Tl$_{2}$ReCl$_{6}$ (Fm-3m, no. 225), temperature: 300 K by ML-r²SCAN+rVV10 -> lattice thermal conductivity κ$_{l}$ in the absence of isotopic disorder 0.5 W/m-K
Ca$_{3}$(SO$_{4}$)$_{3}$·2H$_{2}$O (C2, no. 5) by ML-DFT (r2SCAN) -> directionally averaged lattice thermal conductivity κ$_{l}$ at 300 K for a monoisotopic composition (Peierls–Boltzmann equation, r2SCAN) 1.6 W/m-K
BaMgCuTeO$_{6}$ (Fm-3m, no. 225), temperature: 300 K by ML-DFT (r2SCAN) -> lattice thermal conductivity κ$_{l}$ in the absence of isotopic disorder 5 W/m-K
BaMg$_{3}$Se$_{4}$ (Cm, no. 8), temperature: 300 by ML-DFT (r2SCAN) -> directionally averaged lattice thermal conductivity κ$_{l}$ at 300 K for a monoisotopic composition (Peierls–Boltzmann equation, r2SCAN) 1.8 W/m-K
Ba$_{2}$Ag$_{2}$Cd$_{2}$S$_{5}$ (R-3m, no. 166), temperature: 300 K by ML-DFT (r2SCAN) -> lattice thermal conductivity κ$_{l}$ in the absence of isotopic disorder 0.9 W/m-K
ZnYON (Pmc2$_{1}$, no. 26), temperature: 300 K by ML-DFT (r2SCAN) -> lattice thermal conductivity κ$_{l}$ in the absence of isotopic disorder 11 W/m-K
AgCd$_{2}$AlTe$_{4}$ (P222$_{1}$, no. 17), temperature: 300 by ML-DFT (r2SCAN) -> directionally averaged lattice thermal conductivity κ$_{l}$ at 300 K for a monoisotopic composition (Peierls–Boltzmann equation, r2SCAN) 1.7 W/m-K
SrCaZr$_{2}$Ti$_{4}$O$_{14}$ (P-1, no. 2), temperature: 300 K by ML-DFT (r2SCAN) -> lattice thermal conductivity κ$_{l}$ in the absence of isotopic disorder 2.3 W/m-K
Al$_{3}$O$_{4}$(OH) (Cc, no. 9), temperature: 300 by ML-r²SCAN+rVV10 -> directionally averaged lattice thermal conductivity κ$_{l}$ at 300 K for a monoisotopic composition (Peierls–Boltzmann equation, r2SCAN) 22 W/m-K
Cu$_{2}$CdGeTe$_{3}$S (Cm, no. 8) by ML-DFT (r2SCAN) -> directionally averaged lattice thermal conductivity κ$_{l}$ at 300 K for a monoisotopic composition (Peierls–Boltzmann equation, r2SCAN) 4 W/m-K
LiFeAs$_{2}$O$_{7}$ (P2$_{1}$, no. 4), temperature: 300 K by ML-r²SCAN+U -> lattice thermal conductivity κ$_{l}$ in the absence of isotopic disorder 3 W/m-K
CdIn$_{2}$SiAs$_{4}$ (I-42m, no. 121), temperature: 300 K by ML-r²SCAN+rVV10 -> lattice thermal conductivity κ$_{l}$ in the absence of isotopic disorder 9 W/m-K
La$_{2}$Co$_{2}$O$_{5}$ (Pnma, no. 62), temperature: 300 K by ML-r²SCAN+U -> lattice thermal conductivity κ$_{l}$ in the absence of isotopic disorder 2.2 W/m-K
HfAs2O5 (Pbcn) by ML-DFT (r2SCAN) -> directionally averaged lattice thermal conductivity κ$_{l}$ at 300 K for a monoisotopic composition (Peierls–Boltzmann equation, r2SCAN) 2.6 W/m-K
RbSnAsS$_{4}$ (P2$_{1}$/c, no. 14), temperature: 300 K by ML-DFT (r2SCAN) -> lattice thermal conductivity κ$_{l}$ in the absence of isotopic disorder 0.5 W/m-K
Rb$_{2}$AcBiSe$_{4}$ (P2/m, no. 10), temperature: 300 K by ML-r²SCAN+rVV10 -> lattice thermal conductivity κ$_{l}$ in the absence of isotopic disorder 1.3 W/m-K
EuHf$_{6}$WO$_{16}$ (P1, no. 1), temperature: 300 K by ML-DFT (r2SCAN) -> lattice thermal conductivity κ$_{l}$ in the absence of isotopic disorder 5 W/m-K
Ga$_{4}$S$_{3}$ (Pnnm, no. 58), temperature: 300 K by ML-r²SCAN+rVV10 -> lattice thermal conductivity κ$_{l}$ in the absence of isotopic disorder 1.4 W/m-K
Sr2ScRuO6 (Fm-3m), for T = 300 K by ML-DFT (r2SCAN) -> lattice thermal conductivity κ$_{l}$ in the absence of isotopic disorder 6 W/m-K
KFeMo$_{2}$O$_{8}$ (C2/c, no. 15), temperature: 300 K by ML-r²SCAN+U -> lattice thermal conductivity κ$_{l}$ in the absence of isotopic disorder 1.0 W/m-K
Rb$_{7}$O$_{2}$Br$_{3}$ (I4/mmm, no. 139), temperature: 300 K by ML-DFT (r2SCAN) -> lattice thermal conductivity κ$_{l}$ in the absence of isotopic disorder 0.5 W/m-K
InGa$_{3}$S$_{5}$ (P1, no. 1) by ML-r²SCAN+rVV10 -> directionally averaged lattice thermal conductivity κ$_{l}$ at 300 K for a monoisotopic composition (Peierls–Boltzmann equation, r2SCAN) 1.1 W/m-K
BiCrHfO6 (Pm), at 300 K by ML-r²SCAN+U -> lattice thermal conductivity κ$_{l}$ in the absence of isotopic disorder 8 W/m-K
AlTiSbO6 (P312) by ML-DFT (r2SCAN) -> directionally averaged lattice thermal conductivity κ$_{l}$ at 300 K for a monoisotopic composition (Peierls–Boltzmann equation, r2SCAN) 14 W/m-K